Surrogate-model predictions

[ML-predicted HSE] h-BN (space group P63/mmc), Sc on B's site next to a vacancy of N: pair binding energy (energy released on pairing) for (Sc_B-V_N)⁰ from Sc_B⁰ + V_N⁰ = 3.5 eV
[ML-estimated r²SCAN] anatase TiO₂, migration of the I interstitial, 3+ charge state: migration barrier = 1.5 eV
[surrogate HSE] β-Ga2O3 (space group C2/m), Mo on Ga's site next to N on O's site (remark: shallow levels aren't counted): (0/1-) acceptor level above the valence band = 3.9 eV
[surrogate HSE] hafnon (HfSiO₄), Al–Te complex (Al_Si–Te_O): pair binding energy (energy released on pairing) for (Al_Si-Te_O)¹⁺ from Al_Si¹⁻ + Te_O²⁺ = 1.62 eV
[estimated HSE] 2H-WS2 (space group P63/mmc), C on S's site next to Hf on W's site: pair binding energy (energy released on pairing) for neutral defects = 0.51 eV
[estimated HSE] ZnO, Ag–F complex (Ag_Zn–Fᵢ) (remark: shallow levels aren't counted): (0/1-) acceptor level above the valence band = 0.8 eV
[estimated HSE] bixbyite In2O3 (space group Ia-3), Se on O's site next to Y on In's site: pair binding energy (energy released on pairing) for (Se_O-Y_In)⁴⁺ from Se_O⁴⁺ + Y_In⁰ = 0.13 eV
[ML-HSE] alpha-Al2O3 (space group R-3c), Sc on Al's site next to a vacancy of O (remark: shallow levels aren't counted): (1-/2-) double acceptor level above the valence band = 7.53 eV
[ML-estimated HSE] GaN, Li–Ta complex (Li_Ga–Ta_Ga) (remark: shallow levels aren't counted): (1+/0) donor level above the valence band = 0.39 eV
[ML-estimated HSE] 4H-SiC, B–Te complex (B_Si–Te_C) (remark: shallow levels aren't counted): (1+/1-) transition level above the valence band = 2.87 eV
[ML-estimated HSE] AlAs, C–F complex (C_As–F_As): pair binding energy (energy released on pairing) for (C_As-F_As)¹⁻ from C_As¹⁻ + F_As⁰ = 0.16 eV
[ML-HSE] InP, I–vacancy complex (I_P–V_In) (remark: shallow levels aren't counted): (0/1-) acceptor level above the valence band = 0.42 eV
[ML-HSE] Si, I–Pd complex (I_Si–Pd_Si): pair binding energy (energy released on pairing) for (I_Si-Pd_Si)³⁺ from I_Si³⁺ + Pd_Si⁰ = 1.14 eV
[ML-predicted HSE] tetragonal SrTiO3 (space group I4/mcm), Ba on Ti's site next to C on O's site (remark: shallow levels aren't counted): (0/1-) acceptor level above the valence band = 2.78 eV
[ML-estimated HSE] cubic BAs (space group F-43m), S on As's site next to interstitial As: pair binding energy (energy released on pairing) for Fermi level in the middle of the gap = 1.4 eV
[ML-predicted HSE] ZnSe, Mn–F complex (Mn_Zn–Fᵢ): pair binding energy (energy released on pairing) for (Mn_Zn-Fᵢ)²⁻ from Mn_Zn¹⁻ + Fᵢ¹⁻ = -0.28 eV
[surrogate r²SCAN] diamond-cubic C, Cr–vacancy pair moving on the C sublattice, 1- charge state: migration barrier = 7.56 eV
[surrogate HSE] wurtzite BeO, S–Y complex (S_O–Y_Be): pair binding energy (energy released on pairing) for (S_O-Y_Be)¹⁻ from S_O⁰ + Y_Be¹⁻ = 1.59 eV
[estimated HSE] β-Si3N4 (space group P63/m), Ge on Si's site next to P on Si's site (remark: shallow levels aren't counted): (1-/3-) transition level above the valence band = 4.99 eV
[estimated HSE] tetragonal ZrSiO₄ (space group I4₁/amd), Be–Sc complex (Be_Zr–Sc_Si): pair binding energy (energy released on pairing) for (Be_Zr-Sc_Si)⁰ from Be_Zr⁰ + Sc_Si⁰ = 1.91 eV
[ML-HSE] monoclinic HfO2 (space group P21/c), As on Hf's site next to Br on O's site: pair binding energy (energy released on pairing) for (As_Hf-Br_O)⁴⁻ from As_Hf³⁻ + Br_O¹⁻ = 1.49 eV
[ML-HSE] quartz (SiO₂) (space group P3₂21), Ca–Ga complex (Ca_Si–Ga_O): pair binding energy (energy released on pairing) for (Ca_Si-Ga_O)⁰ from Ca_Si¹⁻ + Ga_O¹⁺ = 5.35 eV
[surrogate HSE] MgO, S–H complex (S_O–Hᵢ): pair binding energy (energy released on pairing) for (S_O-Hᵢ)¹⁻ from S_O⁰ + Hᵢ¹⁻ = 0.26 eV
[estimated r²SCAN] fluorite-type CaF₂, Re–vacancy pair moving on the Ca sublattice, 3+ charge state: migration barrier = 3.05 eV